Estimates, from a fitted model

For each compound: ML-estimated energy gap [eV]; ML-estimated thermal conductivity [W/(m K)]; ML-estimated Debye temperature [K]; ML-estimated compression modulus [GPa]; ML-estimated hardness [GPa]
La2CuSe2O2: 1.47, 2.2, 280, 76, 4.0
ZnLaRbSe$_{3}$: 2.74, 1.0, 178, 24, 1.5
CdSe$_{0.18}$S$_{0.82}$: 2.22, 5.2, 208, 59, 1.2
HgCuOCl: 2.13, 1.1, 152, 44, 1.2
GeAu7S5I: 1.56, 0.61, 124, 35, 1.2
Ba$_{2}$BiTe$_{5}$Y [Cmc2$_{1}$]: 1.03, 0.51, 172, 33, 1.6
PtTiSe$_{4}$ [P2/m]: 0.51, 3.8, 215, 46, 1.8
Te$_{8}$V$_{2}$Cd$_{3}$: 0.66, 0.70, 148, 25, 1.5
MgGdCsS$_{3}$: 3.92, 1.1, 228, 34, 2.2
LuCa2ClO4 [Pbcm]: 4.10, 3.2, 387, 100, 4.4
LiMg$_{0.8}$Zn$_{0.2}$P: 2.18, 5.2, 534, 55, 5.7
MoReSmO$_{8}$: 2.90, 1.7, 282, 52, 4.3
Ag$_{3}$TiNaS$_{4}$: 1.98, 0.55, 194, 39, 1.6
calcium titanium sulfide: 0.78, 1.0, 369, 71, 2.4
Sn$_{0.8}$Co$_{0.2}$O$_{2}$ [P3$_{2}$21]: 2.86, 7.4, 476, 180, 10
HgAg$_{2}$GeTe$_{4}$: 0.39, 0.67, 151, 42, 1.2